compound	symmetry	system	theory	remark	result
ThUTi4S12	C2/m	-	ML-HSE06	-	high-frequency relative permittivity 8.6
hexagonal V-Fe-Co compound V2FeCo3(11-22)	P63/mmc	-	ML-r2SCAN	-	E_vac − E_F 4.39 eV
Pb(001)/ZnO(10−10) interface	-	-	ML-r2SCAN+rVV10	this method failed a lab check	interface separation energy 0.74 J m-2
cubic Ca-Ga-Bi-Pt compound Ca2Ga17Bi3Pt6	Pm-3m	-	ML-r2SCAN	-	mean linear CTE at 300 K 13.2 ppm/K
Sc3RuC4 on ZnTe(001)	-	-	ML-r2SCAN with HSE06 band edges	this method failed a lab check	n-type Schottky barrier 0.78 eV
hexagonal Au(11-23)	P63/mmc	-	ML-r2SCAN+rVV10	-	E_vac − E_F 5.22 eV
amorphous Al56Si44 oxynitride with 47% N	-	-	ML-r2SCAN+rVV10	a learned potential made the glass	tensile modulus 183 GPa
PuOF	P4/nmm	-	ML-r2SCAN and PBEsol+U	-	high-frequency relative permittivity 4.60
tetragonal Ta-Ni-Cu compound TaNi2Cu(103)	I4/mmm	-	ML-r2SCAN	-	surface energy γ 2.57 J m-2
Au3Mg2	P63/mmc	Mg and Au on each other's sites, charge: 0	ML-r2SCAN	-	energy required to interchange two atoms on nearby lattice sites 0.98 eV
a-HfSiO4 with a largely disordered MoCa metal gate, interfacial oxygen 4.5 nm⁻²	-	-	ML-r2SCAN	a learned potential made the glass; this method failed a lab check	effective workfunction Φ_eff 3.69 eV
hexagonal LaSeF(10-10) contacted by body-centered cubic Nb(100)	-	-	ML-r2SCAN+rVV10 with HSE06 band edges	this method failed a lab check	n-type Schottky barrier 0.15 eV
Si0.125Ge0.875/Al0.5Ga0.5P heterojunction grown on Al0.5625Ga0.4375As(001)	-	-	ML-HSE06 with spin–orbit coupling	this method failed a lab check	conduction band offset (second layer relative to the first layer) -0.19 eV
Ag10SnAs3	P-3m1	(0001) surface	ML-RPBE	-	CO adsorption energy using the revised PBE functional of Hammer, Hansen and Nørskov -0.04 eV
triclinic Cs2K3RbNiPd2C6	P-1	-	ML-r2SCAN	-	clamped-ion permittivity ε_∞ computed with the r2SCAN functional 4.89
V(110)/K-terminated KMgF3(001) interface	-	-	ML-r2SCAN+rVV10 with HSE06 band edges	-	n-type Schottky barrier 3.02 eV
triclinic Ca2ZrTiSi2O10	P-1	Nb_Zr center, optimal growth conditions for forming the defect	ML-r2SCAN with HSE06 band edges	further charges may be stable	defect formation enthalpy with the Fermi energy at midgap -0.73 eV
melt-quenched amorphous Ta7Ge60Sb24Se9	-	-	ML-r2SCAN+rVV10	a learned potential made the glass	tensile modulus 58 GPa
OsHf on amorphous Al2O3	-	-	ML-r2SCAN	a learned potential made the glass; this method failed a lab check	effective workfunction Φ_eff 3.71 eV
a-Ni63Cr24B13	-	-	ML-r2SCAN	a learned potential made the glass	density 7.92 g/cm3
D8m V5Si3(100) grown on hexagonal Ru(0001)	-	-	ML-r2SCAN+rVV10	this method failed a lab check	work of separation per unit area 5.00 J m-2
FeTe(11-20) [R3m] contacted by hexagonal AlB2(0001)	-	-	ML-r2SCAN+rVV10 with HSE06 band edges	this method failed a lab check	n-type Schottky barrier 0.83 eV
β-Al1.5In0.5O3/β-Al1.5Ga0.5O3 on β-Ga2O3(010)	-	-	an ML model of a dielectric-dependent hybrid with spin–orbit coupling	this method failed a lab check	conduction band offset (second layer relative to the first layer) 0.66 eV
Zn(0001) on Sr-ended SrHfO3(010) (orthorhombic perovskite structure)	-	-	ML-r2SCAN+rVV10	this method failed a lab check	interface separation energy 0.83 J m-2